Surrogate-model predictions

{"compound": "P63/mmc WS2(0001) on I-4 ZnAl2Se4(100)", "method": "estimated r²SCAN+rVV10", "work of separation W_sep [J/m²]": 0.18}
{"compound": "WB2(0001) (P63/mmc) on top of BaCu4S3(010) (Cmcm)", "method": "estimated r²SCAN+rVV10", "remark": "this method failed a lab check: work of separation", "work of separation W_sep [J/m²]": 0.69}
{"compound": "Co(10-10) (P63/mmc) on top of InP(110) (F-43m)", "method": "estimated r²SCAN+rVV10", "remark": "this method failed a lab check: work of separation", "work of separation W_sep [J/m²]": 2.1}
{"compound": "VB(001) (Cmcm) on top of Ta2AlC(0001) (P63/mmc)", "method": "estimated r²SCAN+rVV10", "work of separation W_sep [J/m²]": 5.57}
{"compound": "TiO2(110) (P42/mnm) on top of ScNiSb(110) (F-43m)", "method": "estimated r²SCAN+rVV10", "work of separation W_sep [J/m²]": 1.14}
{"compound": "PbS(100) (Fm-3m) on top of SrCl2(110) (Fm-3m)", "method": "estimated r²SCAN+rVV10", "work of separation W_sep [J/m²]": 0.37}
{"compound": "P6222 NbGe2(10-10) on F-43m BAs(110)", "method": "estimated r²SCAN+rVV10", "remark": "this method failed a lab check: work of separation", "work of separation W_sep [J/m²]": 2.5}
{"compound": "TaN(10-10) (P-62m) on top of MgPd(111) (Pm-3m)", "method": "estimated r²SCAN+rVV10", "work of separation W_sep [J/m²]": 3.32}
{"compound": "Ti6O(10-10) (P-31c) on top of TaB(010) (Cmcm)", "method": "estimated r²SCAN+rVV10", "work of separation W_sep [J/m²]": 4.89}
{"compound": "NbN(100) (Fm-3m) on top of TiSe(10-10) (P63/mmc)", "method": "estimated r²SCAN+rVV10", "work of separation W_sep [J/m²]": 0.96}
{"compound": "P-421c Pd4Se(110) on R-3m Bi2Te2S(0001)", "method": "estimated r²SCAN+rVV10", "remark": "this method failed a lab check: work of separation", "work of separation W_sep [J/m²]": 1.55}
{"compound": "GaS(0001) (P63/mmc) on top of C(110) (Fd-3m)", "method": "estimated r²SCAN+rVV10", "work of separation W_sep [J/m²]": 0.32}
{"compound": "Nb2GaC(0001) (P63/mmc) on top of PdGe(111) (Pnma)", "method": "estimated r²SCAN+rVV10", "work of separation W_sep [J/m²]": 3.95}
{"compound": "Fm-3m Cu(110) on Ia-3 In2O3(110)", "method": "estimated r²SCAN+rVV10", "remark": "this method failed a lab check: work of separation", "work of separation W_sep [J/m²]": 2.1}
{"compound": "TbN(100) (Fm-3m) on top of Cu2CdSnS4(001) (I-42m)", "method": "estimated r²SCAN+rVV10", "work of separation W_sep [J/m²]": 0.98}
{"compound": "Ta2B(101) (I4/mcm) on top of VB2(10-12) (P6/mmm)", "method": "estimated r²SCAN+rVV10", "work of separation W_sep [J/m²]": 4.78}